ML-r²SCAN+rVV10 gives SrSb2S4 (Pnma) a m_h of 1.22 m₀. an ML model of a learned potential gives glassy (SiO2)0.487(MgO)0.477(La2O3)0.036 a density of 2.99 g/cm3. ML-r²SCAN with HSE06's shift gives glassy Si0.79Ge0.21O0.615N0.923 (remark: a learned potential made the glass; this method failed a lab check) a predicted Tauc gap energy E_T of 4.29 eV. ML-r²SCAN+rVV10 with HSE06 band edges gives 1L-HfS2/Ru(10-11) (remark: this method failed a lab check) an electron injection barrier of 0.49 eV. ML-DFT-r2SCAN predicts that Ca2Mg6Ga6Pd3 (R3m) has a formation energy per atom of -0.48 eV per atom. ML-DFT-r2SCAN gives Na7Li14Ta7Sb6O41 (Fmmm) an electronic part of the relative permittivity (ε_el) of 3.99. ML-r²SCAN+rVV10 gives La2GeTe (I41/amd) a plasma frequency of 1.09 eV. ML-r²SCAN, from the Fermi surface predicts that ScPCu (Pnma) has a ⟨ħω_p⟩ of 3.00 eV. ML-DFT-HSE06 gives F_{O} in beta-ZnC2O4 (remark: further charges may be stable) a (+/0) charge transition level above the VBM of 3.31 eV. ML-r²SCAN+rVV10 predicts that Pr18U2PaN21 (I4/m) (remark: 4f levels left out) has a predicted bandgap of 0.00 eV. ML-DFT-r2SCAN predicts that GaNi3Ir21Rh7(20-21) (P-3) has a workfunction of 5.20 eV. ML-HSE06 with spin-orbit coupling where it matters, over all directions predicts that NaAl2O2(PO4) (C2/c) (carriers: electrons) has an electron effective mass of 0.48 m₀.